These calculated values have been blurred a little, so none is exact

Task: estimate the approximate HSE06 result for the Pt_Si-Sn_Si complex in silicon.
Answer: pair binding energy (Pt_Si(0) + Sn_Si(0) → Pt_Si–Sn_Si(0)) 0.63 eV

Task: estimate the approximate HSE06 result for B replacing an Al atom paired with Mg on the Al site in wurtzite AlN.
Answer: pair binding energy (B_Al(0) + Mg_Al(-1) → B_Al–Mg_Al(-1)) 0.19 eV